Surrogate-model predictions

ML-predicted r2SCAN+rVV10 run on tetragonal HfSiS(001) on top of cubic TiC(100) finished: interfacial work of separation = 0.43 J/m2
ML-predicted r2SCAN+rVV10 run on hexagonal Ru(10-10) on top of tetragonal CaGeN2(100) (remark: this method failed a lab check: work of separation) finished: interfacial work of separation = 3.59 J/m2
ML-predicted r2SCAN+rVV10 run on orthorhombic MoP2(111) on top of tetragonal Sn(101) finished: interfacial work of separation = 1.54 J/m2
ML-predicted r2SCAN+rVV10 run on cubic Sc3InN(110) on top of tetragonal V8N(110) finished: interfacial work of separation = 3.43 J/m2
ML-predicted r2SCAN+rVV10 run on cubic TmIn3(100) on top of hexagonal TaB2(10-12) finished: interfacial work of separation = 3.14 J/m2
ML-predicted r2SCAN+rVV10 run on I-4 ZnAl2Te4(100) on P4/nmm PrOI(001) finished: interfacial work of separation = 0.16 J/m2
ML-predicted r2SCAN+rVV10 run on Fd-3m ZnRh2O4(100) on P3121 Te(10-10) finished: interfacial work of separation = 1.45 J/m2
ML-predicted r2SCAN+rVV10 run on orthorhombic Y4C5(010) on top of orthorhombic Cu2CdGeS4(010) (remark: this method failed a lab check: work of separation) finished: interfacial work of separation = 2.78 J/m2
ML-predicted r2SCAN+rVV10 run on Au(111) on SnO2(100) (rutile structure) (remark: this method failed a lab check: a work of adhesion's change between two substrates) finished: interfacial work of separation = 0.78 J/m2
ML-predicted r2SCAN+rVV10 run on tetragonal La2BiO2(101) on top of rhombohedral Pd20Te7(11-20) finished: interfacial work of separation = 1.54 J/m2
ML-predicted r2SCAN+rVV10 run on cubic YIr2(111) on top of hexagonal GaN(0001)B (remark: this method failed a lab check: work of separation) finished: interfacial work of separation = 4.56 J/m2
ML-predicted r2SCAN+rVV10 run on Ce(111)/Ti-terminated TiB2(0001) (aluminium diboride structure) stack (remark: this method has passed no lab check, and failed one on pairs that react) finished: interfacial work of separation = 3.12 J/m2
ML-predicted r2SCAN+rVV10 run on cubic HfC(100) on top of orthorhombic Ba2ZnSb2(010) (remark: this method failed a lab check: work of separation) finished: interfacial work of separation = 0.81 J/m2
ML-predicted r2SCAN+rVV10 run on tetragonal Y2BiO2(001) on top of tetragonal SrGa4(112) finished: interfacial work of separation = 1.73 J/m2
ML-predicted r2SCAN+rVV10 run on hexagonal Pt2Si3(0001) on top of cubic Mo3Ge(111) finished: interfacial work of separation = 4.07 J/m2
ML-predicted r2SCAN+rVV10 run on tetragonal Cr5B3(101) on top of cubic ZrRh3(110) finished: interfacial work of separation = 5.38 J/m2